formula; theory; remark; Schottky barrier Φn [eV]
monolayer SnSe2 on Al(100); ML-r2SCAN+rVV10 with HSE06 band edges; this method failed a lab check; 0.29
monolayer InSe on Cr(110); ML-r2SCAN+rVV10 with HSE06 band edges; this method failed a lab check; 0.93
1L antimonene supported on Mo(100); ML-r2SCAN+rVV10 with HSE06 band edges; this method failed a lab check; 1.09
1L PdSe2 supported on Ru(0001); ML-r2SCAN+rVV10 with HSE06 band edges; this method failed a lab check; 1.07
1L SnSe2 supported on Pd(100); ML-r2SCAN+rVV10 with HSE06 band edges; this method failed a lab check; 0.15
monolayer MoSSe (Se side down) on CoSi2(111); ML-r2SCAN+rVV10 with HSE06 band edges; this method failed a lab check; 1.41
1L ZrS2 supported on In(101); ML-r2SCAN+rVV10 with HSE06 band edges; this method failed a lab check; 0.28
1L ZrNCl supported on Pt(100); ML-r2SCAN+rVV10 with HSE06 band edges; this method failed a lab check; 0.51
1L PtS2 supported on TaN(100); ML-r2SCAN+rVV10 with HSE06 band edges; this method failed a lab check; 1.13
1L WSi2N4 supported on Ag(100); ML-r2SCAN+rVV10 with HSE06 band edges; this method failed a lab check; 0.61
monolayer arsenene on Ag(100); ML-r2SCAN+rVV10 with HSE06 band edges; this method failed a lab check; 0.55
monolayer HfS2 on Nb(110); ML-r2SCAN+rVV10 with HSE06 band edges; this method failed a lab check; 0.44